Crystal & Space group & Case & Method & Four-phonon percentage of the total scattering rate of heat-carrying phonons \\
\hline
Ba$_{2}$Ge & No. 225 & for T = 300 K & ML-r2SCAN meta-GGA & 10.8 \\
Eu2MgSi2O7 & P-421m & at 300 K & ML-r2SCAN meta-GGA & 10.6 \\